Learned estimates of DFT results for real and hypothetical materials.

We ran ML-DFT (r2SCAN) on a (202̄1) slab of InCu₃Ga₂ [P6/mmm] and found that its E_surf is 1.00 J/m².
When the (100) surface of PrErTi2O7 [I-4m2] is calculated with ML-DFT (r2SCAN), the E_surf is 1.17 J/m².